Formula & Space group & System & Functional & Work function [eV] \\
\hline
ordered Ca$_{0.5}$Sr$_{0.5}$Cu$_{2}$ & #191 & (10-12) surface plane & ML-DFT (r2SCAN) & 3.05 \\